Machine-learning estimates for real and hypothetical materials

We ran ML-GW (G0W0@r²SCAN) on Na2Pd12O25 (No. 1) and found that its estimated energy band gap is 1.45 eV.
We ran ML-GW (G0W0@HSE06) on Ge5Si (C2221) and found that its estimated energy band gap is 1.10 eV.
When Sr6Al3SnGe2Te15 (P3m1) is calculated with ML-HSE06 hybrid DFT, the estimated energy band gap is 0.04 eV.
When Nd2AsH3 (No. 164) is calculated with ML-HSE06 with spin-orbit coupling (remark: 4f levels left out), the estimated energy band gap is 0.55 eV.
When BeReON2H (No. 160) is calculated with ML-G0W0 with spin-orbit coupling, the estimated energy band gap is 1.35 eV.
We ran ML-HSE06 hybrid DFT on LaRh2Ti6 (No. 2) and found that its estimated energy band gap is 0.00 eV.
We ran ML-HSE06 hybrid DFT on CuAlSn2P4 (Pmn21) and found that its estimated energy band gap is 1.22 eV.
When Ba4LaGd7Pd4O20 (No. 127) is calculated with an ML model of an optimally tuned hybrid with spin-orbit coupling, the estimated energy band gap is 4.01 eV.
We ran ML-HSE06 hybrid DFT on Ca2Bi4Pd2WO15 (No. 15) and found that its estimated energy band gap is 2.19 eV.
We ran ML-GW (G0W0@r²SCAN) on Y5ZrGe3Se3 (No. 8) and found that its estimated energy band gap is 0.38 eV.
When BaHfCl6 (No. 156) is calculated with ML-HSE06 hybrid DFT, the estimated energy band gap is 5.11 eV.
When Ba2Sr3Ca10As10 (No. 227) is calculated with ML-HSE06 hybrid DFT, the estimated energy band gap is 1.83 eV.
When Rb2UPuO6 (No. 225) is calculated with ML-HSE06 hybrid DFT, the estimated energy band gap is 2.85 eV.
We ran ML-HSE06 hybrid DFT on C6H6N4S4 (No. 15) and found that its estimated energy band gap is 3.41 eV.
When NaCuS2 (No. 63) is calculated with ML-DD-RSH-CAM with spin-orbit coupling, the estimated energy band gap is 1.71 eV.
We ran ML-HSE06 hybrid DFT on Ba2MgZnAs2Cl2 (No. 156) and found that its estimated energy band gap is 1.78 eV.
We ran ML-HSE06 hybrid DFT on Ba2ZrSiCl10 (No. 5) and found that its estimated energy band gap is 2.77 eV.
When Rb3Ra4U2Ag3O12 (No. 143) is calculated with ML-HSE06 hybrid DFT, the estimated energy band gap is 2.61 eV.
We ran ML-HSE06 hybrid DFT on Sc3C2Sb (No. 194) and found that its estimated energy band gap is 0.00 eV.
When Rb3TaO4 (No. 59) is calculated with ML-HSE06 hybrid DFT, the estimated energy band gap is 4.94 eV.
When CuY6S4 (No. 63) is calculated with ML-HSE06 hybrid DFT, the estimated energy band gap is 0.00 eV.
When Ru(CO)6(BF4)2 (No. 87) is calculated with ML-HSE06 hybrid DFT, the estimated energy band gap is 6.40 eV.
When Mg2Al3CrInO11 (No. 14) is calculated with ML-HSE06 hybrid DFT, the estimated energy band gap is 2.20 eV.
When SrY4TlRu5Br3 (No. 156) is calculated with ML-HSE06 hybrid DFT, the estimated energy band gap is 0.00 eV.